1. amorphous HfO2-WO3-Nb2O5-Al2O3 (23.8 mol% WO3, 11.9 mol% Nb2O5 and 7.1 mol% Al2O3, balance HfO2): ML-r2SCAN+rVV10 (remark: a learned potential made the glass) density 6.75 g/cm³
2. WSi2(110)/monolayer WSi2N4 contact: ML-r2SCAN+rVV10 unrelaxed work of separation 0.38 J/m²
3. LaBiO3 (space group Pnma), neutral vacant La site, La-rich: ML-DFT (r2SCAN) formation energy 11.12 eV
4. Tl3Hf/amorphous HfO2 interface: ML-DFT (r2SCAN) (remark: a learned potential made the glass; this method failed a lab check) effective work function 3.59 eV
5. Ag3Mg2AuGe2Te8 (space group P-4), (110) surface: ML-r2SCAN+rVV10 surface energy 0.45 J/m2
6. GeAsSe in bilayer form: ML-r2SCAN+rVV10 (remark: this method failed a lab check) work of separation 0.272 J/m²
7. CoC2P2Te2 in bilayer form: ML-r2SCAN+rVV10 (remark: this method failed a lab check) work of separation 0.321 J/m²
8. AgZnInTe3 (space group Cm): ML-DFT (r2SCAN) mean lattice thermal conductivity with one isotope of each element at 300 K by the Boltzmann equation in r2SCAN 2.61 W/(m K)
9. Fm-3m Ir(111) deposited on I41/amd ScPO4(110): ML-r2SCAN+rVV10 (remark: this method failed a lab check) work of separation 0.89 J/m²
10. CaSb2Mo4O12 (space group P-4n2), Ca migration by the interstitial mechanism, charge: 2, path: the easiest: ML-r2SCAN+U on a learned potential's paths migration barrier 0.89 eV
11. Cu2ZrSeS2 (space group C2/m): ML-DFT (r2SCAN) static dielectric constant 14.6
12. Ga4SiSe8 (space group F-43m), (100) face: ML-r2SCAN+rVV10 ionization energy 5.62 eV